crystal & space group & system & method & remark & result \\
\hline
Rh & P6$_3$/mmc & dilute O dopant & ML-r2SCAN meta-GGA & - & heat of solution from its element 0.79 eV \\
SiC & R3m & substitutional nitrogen impurity at the carbon site (N$_\text{C}$) & ML-DD-RSH-CAM & further charges may be stable & transition level above valence band (+1/0) 3.05 eV \\
CsVF$_3$ (cesium vanadium fluoride) & R3m & (01-18) facet & ML-r2SCAN+U & - & ionization energy 3.04 eV \\
Au$_3$Mo$_8$Bi$_3$NbCa & Pmmn & - & ML-r2SCAN meta-GGA & - & energy of formation -0.10 eV/atom \\
amorphous Sb49W12Se39 & - & - & ML-r2SCAN+rVV10 & a learned potential made the glass & density 6.11 g/cm³ \\
Ta$_6$NbC$_6$ (tantalum niobium carbide) & R3m & - & ML-r2SCAN meta-GGA & - & phonon-limited resistivity at 300 K 38.2 μΩ cm \\
CuY$_3$SiSe$_7$ & P6$_3$ & substitutional arsenic impurity at the selenium site (As$_\text{Se}$) & an ML model of the study of a defect (r2SCAN, against HSE06's band edges) & further charges may be stable & defect's formation energy in mid-gap, under the growth that favours it 0.90 eV \\
amorphous Ge$_{36}$Si$_{10}$Se$_{48}$S$_6$ & - & - & an ML model of a learned potential & - & density 4.13 g/cm³ \\
C$_{12}$H$_{12}$CoO$_6$ & P2$_1$/c & - & ML-r2SCAN+rVV10 & - & energy of formation -0.46 eV/atom \\
TiHf$_7$N$_4$Cl$_8$O$_4$ & P4/mmm & - & ML-r2SCAN meta-GGA & - & energy of formation -2.47 eV/atom \\
SiO$_2$/HfO$_2$ (amorphous, oxide dipole layer with Al/Gd = 50/50) & - & - & ML-r2SCAN meta-GGA & a learned potential made the glass; this method failed a lab check; the HfO2 is largely crystalline & threshold shift -0.207 V \\
CuBe$_2$AlS$_4$ (copper beryllium aluminum sulfide) & Pmn2$_1$ & (110) facet & ML-r2SCAN meta-GGA & - & ionization energy 5.88 eV \\